Estimates, from a fitted model

Columns: ML-estimated bulk modulus [GPa]; ML-estimated ΔH_f [eV per atom]; ML-estimated shear modulus [GPa]; ML-estimated indentation hardness [GPa]
VBr₅: 9.5, -0.72, 5.5, 0.79
Gd₂Y₃Ta₃O₁₅: 159, -3.6, 78, 6.7
EuNi0.5Co0.5Ge3: 79, -0.55, 45.6, 4.33
Li₂MgC₂O₆: 70, -2.2, 44.6, 3.31
MoAu: 218, 0.07, 86, 3.16
BaEu₆Fe₅Re₃O₂₂: 163, -2.5, 67, 8.8
Al₂Si₀.₉₃₅O₄.₄₀₈F₁.₇H₀.₃: 160, -3.4, 108, 12.7
o-B₆S: 176, -0.41, 187, 28.4
Mg₀.₅₂Mn₀.₄₈Cr₂O₄: 198, -2.5, 75, 12.5
Be₄Mo₂O₇(OH)₂: 116, -2.3, 73, 9.7
Zr₂Al₀.₀₈Bi₀.₉₂C: 132, -0.9, 71, 5.1
LuTeO4F: 109, -2.5, 51, 6.1
PbAuF: 62, -1.0, 15.2, 1.54
HfI4O12: 36.3, -0.9, 22.3, 2.97
BaMn₂: 34.6, 0.10, 16.0, 2.33
Fe₄Nb₂Se₉ [P-3c1]: 40.2, -0.62, 21.9, 2.53
Hf1.5Zr0.5SnC: 160, -0.9, 86, 4.09
BaTb2O4 [Pnma]: 118, -3.6, 61, 7.1
Zr₃N: 139, -1.1, 66, 7.5
Al₈La₂O₁₅: 135, -3.6, 69, 10.6
Ni₂C: 218, 0.07, 72, 7.2
Li₂CoAsO₄F: 80, -2.0, 40.2, 3.82
Ta0.2844Fe0.6636Al0.954Si1.098: 163, -0.41, 104, 10.0
Si₇Ni₃: 153, -0.29, 60, 11.7